Compound & Method & Unrelaxed work of separation W$_{sep}$ [J/m²] \\
\hline
monolayer GeS on ZrN(100) & ML-r2SCAN+rVV10 & 1.4 \\
monolayer α-In2Se3 (octahedral In down) on PdTe2 & ML-r2SCAN+rVV10 & 0.3 \\
1L-MoSSe (Se side down)/Nb$_{2}$CS$_{2}$ & ML-r2SCAN+rVV10 & 0.4 \\
1L-ZrSe$_{2}$/vanadium nitride (100) & ML-r2SCAN+rVV10 & 0.7 \\